crystal & symmetry & system & functional & remark & result \\
\hline
half-Heusler ZrRhSb & - & Ge-on-Sb substitution, under the most favorable growth conditions for the defect & ML-r2SCAN with HSE06 band edges & further charges may be stable & formation energy with the Fermi level at midgap -0.1 eV \\
Ag$_{2}$CuAsO$_{4}$ & P1, triclinic & Zn interstitial defect & an ML model of the study of a defect (r2SCAN, against HSE06's band edges) & further charges may be stable & energy of formation of the defect with the Fermi energy at the gap centre, in the growth limit that favours it 2.3 eV \\